Approximate values: calculated results with some random noise added.

Going by approximate r2SCAN+rVV10, the unrelaxed work of separation W_sep for the Co(0001)/single-layer MoSi₂N₄ junction should be about 0.92 J/m^2.
The approximate DFT (r2SCAN) data give the unrelaxed work of separation for the ReZr/SiO₂ interface (remark: a learned potential made the glass) as about 3.2 J/m^2.
System: C migration by the interstitial mechanism in SiO2 (P3221, α-quartz, charge 0) (remark: The r2SCAN search in 72 sites also met a path whose top is at only about 2.5 eV; The lowest form's or the saddle's largest moves, in the smaller cell and then in HSE06, add up to over 0.8 Å, so HSE06's value is less sure); functional: approximate DFT (r2SCAN); E_mig for 3D diffusion: 3.2 eV.
For Cu as an interstitial at the interface of In0.25Ga0.75As on GaAs(001) (1.56×10¹⁴ per cm²), the approximate DFT (r2SCAN) E(solute at interface) − E(solute in bulk In₀.₂₅Ga₀.₇₅As) is about 0.1 eV.
With approximate DFT (r2SCAN), the energy barrier for migration along [0 1 0] for Ga diffusing interstitially in θ-Al₂O₃ (#12, charge state +3) is about 0.78 eV.
The short answer is that the approximate r2SCAN+rVV10 with HSE06 band edges valence band step from the substrate to the film for tetragonal Sm₂O₂Te(102) grown on trigonal Ge₂As₂Te₅(0001) (remark: 4f levels left out) is 0.1 eV.
The approximate r2SCAN+rVV10 with HSE06 band edges result for the conduction band step from the substrate to the film of trigonal ZrSe₂(0001) grown on cubic SnTe(100) is about -0.02 eV.
The approximate DFT (r2SCAN) value of the unrelaxed work of separation for the Ta₃Hf/ZrO₂ interface (remark: a learned potential made the glass) is 4.22 J/m^2.
